ML estimates.

Crystal, Method, Remark, Result
β-Al0.75In0.25GaO3/β-Al1.5In0.5O3 on β-Ga2O3(−201), an ML model of a dielectric-dependent hybrid+SOC, this method failed a lab check, valence band offset of β-Al0.75In0.25GaO3 with respect to β-Al1.5In0.5O3 0.09 eV
LaScO3/PbZrO3 on SrTiO3(001), an ML model of a dielectric-dependent hybrid+SOC, this method failed a lab check, valence band offset of LaScO3 with respect to PbZrO3 -0.79 eV
NaTaO3/KTa0.5Nb0.5O3 on KTaO3(001), an ML model of a dielectric-dependent hybrid+SOC, this method failed a lab check, valence band offset of NaTaO3 with respect to KTa0.5Nb0.5O3 -0.08 eV
"LaScO3/LaAl0.75Lu0.25O3 interface, coherently strained to (001)-oriented NaNbO3", an ML model of a dielectric-dependent hybrid+SOC, this method failed a lab check, valence band offset of LaScO3 with respect to LaAl0.75Lu0.25O3 -0.13 eV
"β-Al0.5In0.5GaO3/β-Al0.25In0.25Ga1.5O3 interface, coherently strained to (−201)-oriented β-Ga2O3", an ML model of a dielectric-dependent hybrid+SOC, this method failed a lab check, valence band offset of β-Al0.5In0.5GaO3 with respect to β-Al0.25In0.25Ga1.5O3 0.28 eV
"CaHfO3/PbSnO3 interface, coherently strained to (001)-oriented Sr0.5Ca0.5HfO3", an ML model of a dielectric-dependent hybrid+SOC, this method failed a lab check, valence band offset of CaHfO3 with respect to PbSnO3 -0.93 eV
"β-Ga2O3/β-Al0.75In0.5Ga0.75O3 interface, coherently strained to (−201)-oriented β-Al0.75In0.25GaO3", an ML model of a dielectric-dependent hybrid+SOC, this method failed a lab check, valence band offset of β-Ga2O3 with respect to β-Al0.75In0.5Ga0.75O3 -0.31 eV
PbTiO3/LaScO3 on SrZrO3(001), an ML model of a dielectric-dependent hybrid+SOC, this method failed a lab check, valence band offset of PbTiO3 with respect to LaScO3 1.09 eV
"YInO3/BaZr0.25Ti0.75O3 interface, coherently strained to (001)-oriented La0.5Bi0.5ScO3", an ML model of a dielectric-dependent hybrid+SOC, this method failed a lab check, valence band offset of YInO3 with respect to BaZr0.25Ti0.75O3 0.05 eV
PbTiO3/Ba0.5Sr0.5Hf0.75Ti0.25O3 on Ba0.5Ca0.5HfO3(001), an ML model of a dielectric-dependent hybrid+SOC, this method failed a lab check, valence band offset of PbTiO3 with respect to Ba0.5Sr0.5Hf0.75Ti0.25O3 1.28 eV
"YGa0.75Lu0.25O3/SrSnO3 interface, coherently strained to (001)-oriented BaTiO3", an ML model of a dielectric-dependent hybrid+SOC, this method failed a lab check, valence band offset of YGa0.75Lu0.25O3 with respect to SrSnO3 0.86 eV
"KNb0.75Sb0.25O3/BaTiO3 interface, coherently strained to (001)-oriented Sr0.5Ca0.5Zr0.75Ti0.25O3", an ML model of a dielectric-dependent hybrid+SOC, this method failed a lab check, valence band offset of KNb0.75Sb0.25O3 with respect to BaTiO3 -0.42 eV
"KNbO3/SrZr0.75Ti0.25O3 interface, coherently strained to (001)-oriented PbZr0.25Sn0.75O3", an ML model of a dielectric-dependent hybrid+SOC, this method failed a lab check, valence band offset of KNbO3 with respect to SrZr0.75Ti0.25O3 0.51 eV
"β-Al0.75In0.25GaO3/β-Al0.5In0.25Ga1.25O3 interface, coherently strained to (001)-oriented β-Al0.25Ga1.75O3", an ML model of a dielectric-dependent hybrid+SOC, this method failed a lab check, valence band offset of β-Al0.75In0.25GaO3 with respect to β-Al0.5In0.25Ga1.25O3 -0.09 eV
"PbHfO3/Sr0.5Ca0.5ZrO3 interface, coherently strained to (001)-oriented LaAl0.75Lu0.25O3", an ML model of a dielectric-dependent hybrid+SOC, this method failed a lab check, valence band offset of PbHfO3 with respect to Sr0.5Ca0.5ZrO3 1.30 eV
"CaSn0.5Ge0.5O3/LaAl0.5Y0.5O3 interface, coherently strained to (001)-oriented SrTiO3", an ML model of a dielectric-dependent hybrid+SOC, this method failed a lab check, valence band offset of CaSn0.5Ge0.5O3 with respect to LaAl0.5Y0.5O3 -0.56 eV